Estimates for ideal, clean interfaces

Fm-3m Yb(110) on I4/mmm Ba2SnO4(001)
functional: ML-r2SCAN+rVV10
remark: this method failed a lab check: work of separation
work of separation: 0.72 J/m^2

Cd(0001)–TiO2(110) (rutile type) interface
functional: ML-r2SCAN+rVV10
remark: this method failed a lab check: a work of adhesion's change between two substrates
work of separation: 0.82 J/m^2

Ta(110)–rock salt-type NaF(001) interface
functional: ML-r2SCAN+rVV10
remark: this method failed a lab check: a work of adhesion's change between two substrates
work of separation: 0.46 J/m^2

Im-3m W(110) on Cmcm Pd3Te2(010)
functional: ML-r2SCAN+rVV10
work of separation: 3.2 J/m^2

P4/nmm PbClF(001) on I-42d CdSnP2(100)
functional: ML-r2SCAN+rVV10
work of separation: 0.46 J/m^2

P42/nmc Nb4O5(100) on I41/amd YSi2(001)
functional: ML-r2SCAN+rVV10
work of separation: 2.79 J/m^2

oP10-CrB4(101)/bcc W(111) junction
functional: ML-r2SCAN+rVV10
work of separation: 4.58 J/m^2

P63/mmc Pt2B(10-10) on P-3m1 ZrTe2(0001)
functional: ML-r2SCAN+rVV10
work of separation: 0.9 J/m^2

PbFCl-type CaHBr(001)/tetragonal AlGaAs2(112) [zincblende (110)] junction
functional: ML-r2SCAN+rVV10
work of separation: 0.18 J/m^2

tetragonal WSi2(001)/cubic Nb3Sn(110) junction
functional: ML-r2SCAN+rVV10
work of separation: 4.96 J/m^2

tetragonal Zr5Te4(100)/cubic Ca(110) junction
functional: ML-r2SCAN+rVV10
work of separation: 1.12 J/m^2

tetragonal BaWO4(101)/rhombohedral KSmS2(0001) junction
functional: ML-r2SCAN+rVV10
work of separation: 0.69 J/m^2